These calculated values have been blurred a little, so none is exact

approximate HSE06 predicts that Fe_i(+1) in θ-Al2O3 (unpaired electrons: 3) has a migration barrier (along [0 1 0]) of 0.49 eV.
approximate HSE06 predicts that Mg on the Hf sublattice as a nearest neighbour of H at an interstitial site in o-HfO2 in Pca21 (remark: the host may rearrange around Mg_Hf–H_i(+2); a lower state of Mg_Hf–H_i(+2) may be missing; the host may rearrange around Mg_Hf–H_i(+1)) has a +2/+1 thermodynamic level (from VBM) of 0.31 eV.